Output of a DFT surrogate (not first-principles results)

ML-r²SCAN run on La3ZnGaFe8Co4 in Cm finished: plasma frequency = 2.47 eV
ML-r²SCAN run on CuNaS in P213, #198, S and Cu on each other's sites, charge: 0 finished: energy to exchange two nearby atoms = 3.10 eV